A fitted model's guesses for materials that may not exist (not simulated directly).

[ML-DFT (r2SCAN)] HoPtAl [Pnma, orthorhombic]: plasma frequency = 3.71 eV
[ML-DFT (r2SCAN)] UZr₄C₄ [I4/m, tetragonal]: plasma frequency = 2.67 eV
[ML-DFT (r2SCAN)] Sr6Mg23Cd [Fm-3m]: plasma frequency = 2.73 eV
[ML-DFT (r2SCAN)] CrPd₂Au [Fm3̄m, cubic]: plasma frequency = 4.22 eV
[ML-DFT (r2SCAN)] Ca₄Zn₆Cu₃Ni [Imm2, orthorhombic]: plasma frequency = 4.41 eV
[ML-DFT (r2SCAN)] La₆OsAu₂ [P2₁/c, monoclinic]: plasma frequency = 1.70 eV
[ML-DFT (r2SCAN)] Ca₃La₉AlCu₅ [I4/m, tetragonal]: plasma frequency = 1.88 eV
[ML-DFT (r2SCAN)] Sr4Zn3Ag15Sn2Au32 [Cmmm]: plasma energy in r2SCAN = 4.52 eV
[ML-r²SCAN, from the Fermi surface] Hf₄NbSi₄Ni [P4/mbm, tetragonal]: mean plasma frequency = 2.65 eV
[ML-DFT (r2SCAN)] TiZn10 [Fd-3m]: plasma frequency = 3.43 eV
[ML-DFT (r2SCAN)] MnPd₃Pt₂Au₃ [Pm, monoclinic]: plasma frequency = 4.52 eV
[ML-DFT (r2SCAN)] Hf₂La₃Sn [F4̄3m, cubic]: plasma frequency = 2.60 eV
[ML-DFT (r2SCAN)] Ba₃Pd₂Ga₂ [Immm, orthorhombic]: plasma frequency = 2.70 eV
[ML-DFT (r2SCAN)] Ca₂Pt₃Sb [R3̄m, rhombohedral]: plasma frequency = 5.14 eV
[ML-DFT (r2SCAN)] Nb₁₂Ga₃Sb [Pmmm, orthorhombic]: plasma frequency = 3.26 eV
[ML-r²SCAN+rVV10] Mn3Fe2NiAg3Te8 [P2/m]: plasma frequency = 1.55 eV